1. Tl2Te (No. 63): ML-PBEsol+SOC electron-phonon resistivity at 300 K 73 μΩ·cm
2. CaY3N2 (No. 194): ML-r2SCAN meta-GGA electron-phonon resistivity at 300 K 38.4 μΩ·cm
3. CuCr5S8 (No. 20): ML-r2SCAN meta-GGA electron-phonon resistivity at 300 K 139 μΩ·cm
4. Zr3MnO4 (No. 123): ML-r2SCAN meta-GGA electron-phonon resistivity at 300 K 42.3 μΩ·cm
5. GeCuSn2 (No. 129): ML-PBEsol+SOC electron-phonon resistivity at 300 K 14.4 μΩ·cm
6. CaIrSi3 (No. 107): ML-PBEsol+SOC electron-phonon resistivity at 300 K 31.9 μΩ·cm
7. V6W5Ru (Immm): ML-DFT (PBEsol) electron-phonon resistivity at 300 K 6.8 μΩ·cm
8. HfNb2Ru5B2 (No. 65): ML-r2SCAN meta-GGA electron-phonon resistivity at 300 K 51 μΩ·cm
9. Ca8Te (No. 189): ML-PBEsol+SOC electron-phonon resistivity at 300 K 33.7 μΩ·cm
10. Co13Ir2 (No. 2): ML-r2SCAN meta-GGA electron-phonon resistivity at 300 K 14.8 μΩ·cm
11. Ta8InBi (No. 107): ML-r2SCAN meta-GGA electron-phonon resistivity at 300 K 68 μΩ·cm
12. Pd2Se (No. 15): ML-DFT (PBEsol) electron-phonon resistivity at 300 K 49 μΩ·cm
13. Pd3Sn4 (C2/m): ML-r2SCAN meta-GGA electron-phonon resistivity at 300 K 16.5 μΩ·cm
14. Au4Si3 (I4/mmm): ML-r2SCAN meta-GGA electron-phonon resistivity at 300 K 22.1 μΩ·cm
15. Co10Sb2As3Pd15Se5 (No. 123): ML-DFT (PBEsol) electron-phonon resistivity at 300 K 42.8 μΩ·cm
16. MgTi8As8Pd7 (Amm2): ML-PBEsol+SOC electron-phonon resistivity at 300 K 145 μΩ·cm
17. LuMg2N2 (No. 164): ML-r2SCAN meta-GGA electron-phonon resistivity at 300 K 12.8 μΩ·cm
18. K3MgP (No. 129): ML-DFT (PBEsol) electron-phonon resistivity at 300 K 15.4 μΩ·cm
19. Ba3Al2Ge2 (No. 71): ML-r2SCAN meta-GGA electron-phonon resistivity at 300 K 98 μΩ·cm
20. Pd2FeGe (No. 225): ML-DFT (PBEsol) electron-phonon resistivity at 300 K 33.0 μΩ·cm
21. MgPd5Si2 (No. 139): ML-DFT (PBEsol) electron-phonon resistivity at 300 K 14.4 μΩ·cm
22. Ca4AuZn2 (I4/mmm): ML-r2SCAN meta-GGA electron-phonon resistivity at 300 K 30.6 μΩ·cm
23. Ta8Nb2Au (C2/m): ML-r2SCAN meta-GGA electron-phonon resistivity at 300 K 43.9 μΩ·cm
24. LaYCuZn (No. 99): ML-r2SCAN meta-GGA electron-phonon resistivity at 300 K 48 μΩ·cm
25. Ti5Rh4Pt (P4/mmm): ML-PBEsol+SOC electron-phonon resistivity at 300 K 33.1 μΩ·cm
26. V2Pt2Ge (No. 166): ML-r2SCAN meta-GGA electron-phonon resistivity at 300 K 33.3 μΩ·cm
27. Fe5Pd (Cmmm): ML-DFT (PBEsol) electron-phonon resistivity at 300 K 5.5 μΩ·cm
28. La3InO (No. 221): ML-DFT (PBEsol) electron-phonon resistivity at 300 K 25.0 μΩ·cm
29. TiHfN2 (P4/mmm): ML-r2SCAN meta-GGA electron-phonon resistivity at 300 K 19.6 μΩ·cm
30. EuCu4P3 (No. 123): ML-r2SCAN meta-GGA electron-phonon resistivity at 300 K 19.5 μΩ·cm
31. Rh2CrSb (No. 139): ML-r2SCAN meta-GGA electron-phonon resistivity at 300 K 43.9 μΩ·cm
32. CoAuSi2 (No. 11): ML-PBEsol+SOC electron-phonon resistivity at 300 K 24.8 μΩ·cm